Estimated by a model fitted to DFT

tetragonal Cr₅B₃ (101) deposited on tetragonal InGaP₂ (112) [zincblende (110)] / ML-r²SCAN+rVV10 (remark: this method failed a lab check: work of separation) / work of separation W_sep: 2.84 J m-2
4H SiC(11-20) on P4/mmm TlAlF4(001) / ML-r²SCAN+rVV10 / work of separation W_sep: 0.54 J m-2
A15 Nb₃Te (100) deposited on orthorhombic TiSi (001) / ML-r²SCAN+rVV10 / work of separation W_sep: 3.26 J m-2
hexagonal Nb₃Te₄ (101̄0) deposited on B2 NdCd (110) / ML-r²SCAN+rVV10 / work of separation W_sep: 1.65 J m-2
F-43m NbRuSb(110) on P-4m2 InGaSb2(112) [zincblende (110)] / ML-r²SCAN+rVV10 / work of separation W_sep: 2.1 J m-2
hexagonal LaZn₅ (112̄1) deposited on body-centered cubic Li (110) / ML-r²SCAN+rVV10 / work of separation W_sep: 1.66 J m-2
interface between Hf (0001) and Si₂N₂O (010) (sinoite type) / ML-r²SCAN+rVV10 (remark: this method failed its lab check) / work of separation W_sep: 3.02 J m-2
Pm-3m NiAl(110) on Fm-3m Pt(110) / ML-r²SCAN+rVV10 / work of separation W_sep: 4.63 J m-2
L21 Co₂MnSn (100) deposited on cubic CdSe (100) / ML-r²SCAN+rVV10 (remark: this method failed a lab check: work of separation) / work of separation W_sep: 2.22 J m-2
CrSi2-type NbGe₂ (101̄1) deposited on tetragonal TiAl (101) / ML-r²SCAN+rVV10 / work of separation W_sep: 3.08 J m-2
hexagonal Zr₅Ge₃ (101̄0) deposited on cubic GaAs (110) / ML-r²SCAN+rVV10 (remark: this method failed a lab check: work of separation) / work of separation W_sep: 2.43 J m-2
P6222 NbSi2(10-10) on P4/mmm CoPt(100) / ML-r²SCAN+rVV10 / work of separation W_sep: 5.2 J m-2
P6/mmm AlB2(0001) on P63/mcm Hf5Al3N(0001) / ML-r²SCAN+rVV10 / work of separation W_sep: 4.23 J m-2
P63mc ZnS(10-10) [4H polytype] on Cmc21 K2Se3(110) / ML-r²SCAN+rVV10 / work of separation W_sep: 0.42 J m-2
tetragonal TaTe₄ (110) deposited on cubic OsSi (110) / ML-r²SCAN+rVV10 (remark: this method failed a lab check: work of separation) / work of separation W_sep: 1.62 J m-2
λ-NdBO₃ (101) deposited on SiO₂ (001) (I4̄2d) / ML-r²SCAN+rVV10 / work of separation W_sep: 2.21 J m-2
MAX-phase Ti₂GaN (0001) deposited on corundum-type Cr₂O₃ (011̄2) / ML-r²SCAN+rVV10 (remark: this method failed a lab check: work of separation) / work of separation W_sep: 4.5 J m-2
orthorhombic LiC (101) deposited on rhombohedral RbYS₂ (101̄1) / ML-r²SCAN+rVV10 / work of separation W_sep: 0.41 J m-2
hexagonal ZnO (0001)B deposited on cubic Si (111) / ML-r²SCAN+rVV10 / work of separation W_sep: 2.48 J m-2
hexagonal Pt₂Si₃ (101̄0) deposited on orthorhombic YGe₃ (010) / ML-r²SCAN+rVV10 / work of separation W_sep: 2.56 J m-2
Zn(0001) on MgCO3(10−14) (calcite structure) / ML-r²SCAN+rVV10 (remark: this method failed a lab check: a work of adhesion's change between two substrates) / work of separation W_sep: 0.34 J m-2
Pm-3n W(100) on P-3m1 Ta2C(0001) / ML-r²SCAN+rVV10 / work of separation W_sep: 5.94 J m-2
Fm-3m Co(111) on Cmce P(010) / ML-r²SCAN+rVV10 (remark: this method failed a lab check: work of separation) / work of separation W_sep: 2.66 J m-2
cubic Ag₂O (110) deposited on tetragonal InGaAs₂ (100) [zincblende (110)] / ML-r²SCAN+rVV10 / work of separation W_sep: 1.37 J m-2
cubic Ba₃SnO (110) deposited on CaF2-type NiSi₂ (110) / ML-r²SCAN+rVV10 / work of separation W_sep: 1.22 J m-2
B2 TmTl (111) deposited on chalcopyrite AgAlTe₂ (110) / ML-r²SCAN+rVV10 (remark: this method failed a lab check: work of separation) / work of separation W_sep: 1.62 J m-2
P6/mmm TaB2(10-12) on P4/nmm BaHCl(001) / ML-r²SCAN+rVV10 (remark: this method failed a lab check: work of separation) / work of separation W_sep: 0.74 J m-2
P4mm BaTiO3(210) on I4/mcm CsN3(110) / ML-r²SCAN+rVV10 / work of separation W_sep: 0.82 J m-2
cubic Nb₃Pt (110) deposited on chalcopyrite AgInTe₂ (110) / ML-r²SCAN+rVV10 (remark: this method failed a lab check: work of separation) / work of separation W_sep: 2.42 J m-2
hexagonal Zn (0001) deposited on trigonal MgAl₂C₂ (0001) / ML-r²SCAN+rVV10 (remark: this method failed a lab check: work of separation) / work of separation W_sep: 1.2 J m-2
Ce(111) on NiSi2(111) (fluorite structure) / ML-r²SCAN+rVV10 (remark: this method has passed no lab check, and failed one on pairs that react) / work of separation W_sep: 3.11 J m-2
cubic HfW₂ (111) deposited on hexagonal V₂AlC (0001) / ML-r²SCAN+rVV10 / work of separation W_sep: 5.69 J m-2